{"formula": "TiCr2 on Ge(110)", "xc": "ML-r2SCAN with HSE06 band edges", "remark": "this method failed a lab check", "electron barrier [eV]": 0.5}
{"formula": "WIr3 on AlN(10-10)", "xc": "ML-r2SCAN with HSE06 band edges", "remark": "this method failed a lab check", "electron barrier [eV]": 3.0}
{"formula": "ScZn12/6H-SiC (000-1) stack", "xc": "ML-r2SCAN with HSE06 band edges", "remark": "this method failed a lab check", "electron barrier [eV]": 2.2}
{"formula": "ScGa on 4H-SiC(0001)", "xc": "ML-r2SCAN with HSE06 band edges", "remark": "this method failed a lab check", "electron barrier [eV]": 1.2}